# Estimates from a network trained on simulations for possibly hypothetical materials

With ML-r2SCAN, we obtain for SmCuPb in P63mc a resistivity ρ at 300 K of 32.9 μΩ-cm.
Calculations on lanthanum orthovanadate in I4_1/a with ML-HSE06 yield a predicted E_gap of 4.70 eV.